Surrogate-model predictions

ML-predicted HSE06 gives C on S's site next to Mg on Mo's site in 2H-MoS2 a E_B (neutral) of 1.37 eV.

estimated HSE06 gives Na occupying one Al site immediately neighbouring Ge substituting for Al in rhombohedral LaAlO3 (space group R-3c) (remark: shallow levels aren't counted) a position of the +1/-1 level above the VBM of 0.83 eV.

ML-HSE06 predicts that the K_Hf substitutional defect next to Sr at a site normally held by Zr in HfZrO4 (space group Pc) (an ordered alloy) has a binding energy associated with K_Hf(-1) + Sr_Zr(0) → K_Hf–Sr_Zr(-1) of 1.13 eV.

ML-predicted HSE06 predicts that Sn on Cd's site next to interstitial Cl in zinc-blende CdTe has an energy lowering upon pairing, Sn_Cd(+2) + Cl_i(-1) → Sn_Cd–Cl_i(+1) of 0.8 eV.

ML-HSE06 predicts that migration of interstitial Al in Si (space group Fd-3m) (diamond-cubic, charge -1) has an activation energy for migration of 0.91 eV.

estimated HSE06 predicts that a F_N substitution next to a B vacancy in BN (space group F-43m) (remark: shallow levels aren't counted) has a thermodynamic charge transition level (0/-1) from the valence band of 3.22 eV.

surrogate HSE06 predicts that a complex of substitutional P on the O site and a single Nb atom replacing Be at nearest-neighbour separation in wurtzite BeO has a binding energy (positive if they attract) (Nb_Be(+2) + P_O(-1) → Nb_Be–P_O(+1)) of 3.16 eV.

ML-HSE06 predicts that Mo replacing a La atom beside a Ba atom occupying a La site in hexagonal La2O3 (space group P-3m1) has a binding energy evaluated at mid-gap of 0.31 eV.

estimated HSE06 gives the B_Si-Na_i complex in β-Si3N4 a E_B (neutral) of 5.47 eV.

ML-estimated HSE06 gives the F-on-As substitution next to F substituting for As in zinc-blende GaAs (remark: shallow levels aren't counted) a transition level above valence band (+2/0) of 0.65 eV.

surrogate HSE06 predicts that substitutional F on the C sublattice next to S substituting for Si in 4H-SiC has a binding energy for E_F pinned at the valence band's top of -1.63 eV.

surrogate HSE06 predicts that the Ti-on-Hf substitution and Be substituting for Hf on neighbouring sites in monoclinic HfO2 (remark: shallow levels aren't counted) has a transition level for -3/-4 relative to the VBM of 5.64 eV.

estimated HSE06 predicts that a complex of one Cr atom in an interstitial position and one Se atom in place of a host P atom at nearest-neighbour separation in zinc-blende InP (space group F-43m) has a charge-conserving binding energy for Se_P(+1) + Cr_i(+2) → Se_P–Cr_i(+3) of -0.73 eV.

ML-estimated HSE06 predicts that the nearest-neighbour pair of an extra Ni atom between lattice sites and one Zn atom in place of a host Si atom in hafnon (HfSiO4) has a binding energy (positive if they attract) (Zn_Si(-1) + Ni_i(+2) → Zn_Si–Ni_i(+1)) of 2.56 eV.

ML-predicted HSE06 gives the As_Si-Hf_Si complex in low quartz (SiO2) a neutral-state association energy of 0.35 eV.

ML-r2SCAN predicts that W on interstitial sites in charge state +6 in Al2O3 (space group C2/m) (θ-phase) has a rate-limiting migration barrier of 2.72 eV.